Estimated by a model fitted to DFT

[ML-estimated r²SCAN+rVV10] film of tetragonal MgF₂(110) on cubic CeO₂(110): work of separation per unit area = 0.78 J/m2